Surrogate-model predictions

R-3m Ba2NF(10-14) on P-43m Cu3TaS4(100) was studied in ML-r²SCAN+rVV10, where its ideal work of separation equals 1.4 J/m2.

Within ML-r²SCAN+rVV10, P63mc ZnO(11-20) on R-3c Fe2O3(01-12) is found to have an ideal work of separation of 2.5 J/m2.

cubic MgAl2O4(111) grown on rhombohedral Al4C3(0001) was studied in ML-r²SCAN+rVV10, where its ideal work of separation equals 1.9 J/m2.

orthorhombic PdSi(101) grown on fcc Al(111) was studied in ML-r²SCAN+rVV10, where its ideal work of separation equals 2.2 J/m2.

orthorhombic FeAl3Si2(100) grown on α-MoB(001) was studied in ML-r²SCAN+rVV10, where its ideal work of separation equals 3.1 J/m2.

Within ML-r²SCAN+rVV10, Fm-3m HfC(100) on P63/mcm Ti5Si3(10-10) is found to have an ideal work of separation of 3.1 J/m2.

Within ML-r²SCAN+rVV10, orthorhombic Ir2Si(010) grown on cubic Cu3Au(110) is found to have an ideal work of separation of 3.6 J/m2.

Within ML-r²SCAN+rVV10, C15 YPt2(110) grown on rhombohedral RbSmO2(10-14) (remark: this method failed a lab check: work of separation) is found to have an ideal work of separation of 1.3 J/m2.

Within ML-r²SCAN+rVV10, orthorhombic FeB(110) grown on hexagonal Mg(10-10) is found to have an ideal work of separation of 1.7 J/m2.

Within ML-r²SCAN+rVV10, hexagonal ScB2(10-11) grown on trigonal Ta2C(0001) is found to have an ideal work of separation of 4.3 J/m2.

Within ML-r²SCAN+rVV10, Rh(111)/TiSi-terminated Ti5Si3(10−11) (Mn5Si3 structure) (remark: this method has passed no lab check, and failed one on pairs that react) is found to have an ideal work of separation of 5.1 J/m2.

fcc Rh(111) grown on chalcopyrite CaGeN2(110) was studied in ML-r²SCAN+rVV10 (remark: this method failed a lab check: work of separation), where its ideal work of separation equals 2.2 J/m2.